Sc3Ga4TiO12 [P-1] by ML-HSE -> estimated band-gap energy 2.5 eV
Sn8ZnMg7P16 [P-1] by ML-GW (G₀W₀@r²SCAN) -> estimated band-gap energy 2.1 eV
GaRuCuV [F-43m] by ML-HSE -> estimated band-gap energy 0.0 eV
Fr3As2Cl9 [Pnma] by ML-HSE -> estimated band-gap energy 3.3 eV